Machine-learning estimates, not calculations

At the ML-predicted r2SCAN+rVV10 level, trigonal CaZn2P2(0001) on a tetragonal AgAuF4(112) substrate shows an ideal work of separation of 0.82 J m⁻².